These calculated values have been blurred a little, so none is exact

The nearest-neighbour pair of P substituting for Si and B on the Si sublattice in Si2N2O (space group Cmc21) was studied in approximate HSE06, where its binding energy of the complex formed via B_Si(-1) + P_Si(-1) → B_Si–P_Si(-2) equals -0.38 eV.